# Output of a DFT surrogate for possibly hypothetical materials (not calculations)

[ML-HSE06] CoN (Pnnm): estimated energy gap = 0.00 eV
[an ML model of the study of adsorption in HSE06+D4 (starting from r²SCAN+rVV10's structures)] Cr3N (Pnma), (100) surface: O* adsorption energy ΔE_ads (hybrid DFT, HSE06+D4) = -2.09 eV
[ML-r²SCAN+rVV10 with HSE06 band edges] Cu2CdSiTe4(001)/TiO2(100) [P4_2/mnm] interface: VBM of the film relative to the substrate = 2.91 eV
[ML-r2SCAN] titanium containing dissolved cadmium at 500 kelvin: Gibbs free energy of grain boundary segregation = -0.26 eV
[ML-r²SCAN with HSE06 band edges] RhPb2/ZnO(000-1) metal-semiconductor junction (remark: this method failed a lab check): n-type SBH = 0.80 eV
[ML-r²SCAN+rVV10] Sr5Bi4 (Cmce): compression modulus = 32.5 GPa
[ML-r²SCAN+rVV10] Al27S60Ti13 glass (remark: a learned potential made the glass): mass density (ρ) = 2.80 g/cc
[ML-r2SCAN] Li3Zr5Tl15O27 (No. 156), 300 K: lattice contribution to thermal conductivity in the isotopically pure limit = 1.32 W/(m K)
[ML-HSE06] Al2RuO5 (No. 4): estimated energy gap = 1.73 eV
[ML-HSE06] AgLiGe2Cl6 (No. 146): estimated energy gap = 4.42 eV
[ML-r²SCAN+rVV10] FeSbF5 (No. 1): estimated energy gap = 1.49 eV
[ML-r2SCAN] PbNbF7 (No. 11): electron effective mass m* = 8.4 m_e
[ML-r²SCAN with HSE06 band edges] NbPtSi/c-BN(110) metal-semiconductor junction (remark: this method failed a lab check): n-type SBH = 2.98 eV
[ML-r2SCAN] amorphous Si65Pb26Mo9 oxide (remark: a learned potential made the glass): static k value = 8.0
[ML-r²SCAN+rVV10 with HSE06 band edges] P (P-1), Zn on P's site (remark: further charges may be stable): transition level ε(+1/0) measured from the VBM = 0.67 eV
[ML-r²SCAN+U and HSE06] NaAgF6 (Pnma): ε_inf = 2.73